Properties predicted by machine learning for real and hypothetical materials

Calculations on orthorhombic Er<sub>2</sub>TiS<sub>5</sub> (No. 62) with ML-DFT (r2SCAN) yield a transverse elastic wave velocity v<sub>t</sub> of 2.96 km/s. Calculations on Sr8Cu6SnTe12 (C2/m) with ML-r²SCAN+rVV10 yield a transverse elastic wave velocity v<sub>t</sub> of 2.08 km/s. Calculations on BIr2O6 (P321) with ML-DFT (r2SCAN) yield a transverse elastic wave velocity v<sub>t</sub> of 3.64 km/s. With ML-DFT (r2SCAN), we obtain for Sm4NTi2Al (P2/m) a transverse elastic wave velocity v<sub>t</sub> of 2.45 km/s. Calculations on orthorhombic Ag<sub>2</sub>CuAsSe<sub>4</sub> (No. 43) with ML-DFT (r2SCAN) yield a transverse elastic wave velocity v<sub>t</sub> of 1.56 km/s. With ML-DFT (r2SCAN), we obtain for tetragonal CaLaSi<sub>4</sub>Ge<sub>4</sub> (No. 123) a transverse elastic wave velocity v<sub>t</sub> of 2.50 km/s. With ML-DFT (r2SCAN), we obtain for triclinic Hg<sub>2</sub>ZnO<sub>2</sub>(SO<sub>4</sub>) (No. 2) a transverse elastic wave velocity v<sub>t</sub> of 1.62 km/s. Calculations on rhombohedral BeSiN<sub>2</sub> (beryllium silicon nitride) (No. 160) with ML-DFT (r2SCAN) yield a transverse elastic wave velocity v<sub>t</sub> of 6.56 km/s. Calculations on orthorhombic Rh<sub>2</sub>ZnC (No. 63) with ML-DFT (r2SCAN) yield a transverse elastic wave velocity v<sub>t</sub> of 2.81 km/s. With ML-DFT (r2SCAN), we obtain for TmFe3NiGe (P2/c) a transverse elastic wave velocity v<sub>t</sub> of 2.75 km/s. With ML-DFT (r2SCAN), we obtain for monoclinic Ag<sub>3</sub>ScF<sub>6</sub> (No. 14) a transverse elastic wave velocity v<sub>t</sub> of 1.30 km/s. With ML-DFT (r2SCAN), we obtain for orthorhombic Hf<sub>3</sub>MnN (No. 63) a transverse elastic wave velocity v<sub>t</sub> of 2.75 km/s.